Formula	Theory	Areal energy density of the interface [J m⁻²]
interface between TaPd<sub>3</sub> and diamond(001)	ML-DFT (r2SCAN)	4.4